Output of a DFT surrogate for known or invented materials (not calculations):

Crystal  Space group  System  Method  Remark  Formation energy with Fermi level at valence band top (charge +1) [eV]
C<sub>17</sub>H<sub>15</sub>NO<sub>4</sub>  No. 1  O self-interstitial, optimal growth conditions for forming the defect  ML-r2SCAN with HSE06 band edges  further charges may be stable  1.21